Surrogate-model predictions (not simulated directly):

ML-DFT (r2SCAN) gives ScZn on AlAs(001) an interface energy of -0.22 J/m².
ML-r2SCAN+rVV10 gives a-Sn-Ga-Zn-Al-O (cation ratio Sn:Ga:Zn:Al = 30:28:24:18) (remark: a learned potential made the glass) a formation energy of -2.04 eV/atom.
ML-DFT (r2SCAN) gives paired Mo-on-Ni and Ni-on-Mo antisites in nickel molybdate (NiMoO4) (I41md) (charge: 0) an energy to exchange two nearby atoms of 2.35 eV.
ML-r2SCAN+rVV10 gives CuRbSe (P-6m2) a predicted band gap of 0.40 eV.